TlSiIO6 (P312) by ML-r2SCAN => predicted least direct gap with spin-orbit coupling 2.58 eV
HoIrHf (#189) by ML-r2SCAN => formation energy with spin-orbit coupling -0.87 eV/atom
lanthanum(III) formate (#160) by ML-r2SCAN => elastic constant (C13) 52 GPa
CaAuScS₃ (#63) by ML-r2SCAN => electron density of states mass 1.72 m_e
Y₁₂Mg₃Ga₁₄Sb₃C₈ (#8) by ML-r2SCAN => states at Fermi level 0.223 per eV per atom
Sn₁₆H₂₀FeN₁₄S₂ (#2) by ML-r2SCAN+rVV10 => Debye temperature 248 K
MoRe₂Co (#63) by ML-r2SCAN => lead of parallel spins over the best other order -7 meV per magnetic atom
Na₁₂Li₃Sb₄O₁₆ (#217) by ML-r2SCAN => predicted least direct gap 0.96 eV
Ti₄Fe₃NiPtRh (#97) by ML-r2SCAN => reflectance (633 nm) 55.9 %
Nd3GaO6 (Cmc21) by ML-r2SCAN => vibrational free energy (1000 K) -254 meV/atom
Li₂MnSiSe₄ (#31) by ML-r2SCAN and HSE06 => largest longitudinal d 5.6 pC/N
monoclinic Ba₂CuSi₂O₇ by ML-r2SCAN shifted to the HSE06 gap => onset of direct absorption at 1 per μm 4.05 eV